| Compound | Symmetry | Functional | Result |
|---|---|---|---|
| AlYBa2O6 | Fm-3m | ML-r²SCAN+U | zero-point vibrational energy 52.2 meV/atom |
| C9H21Bi | Pc | ML-r²SCAN+rVV10 shifted to the HSE06 gap | V-number 27.4 |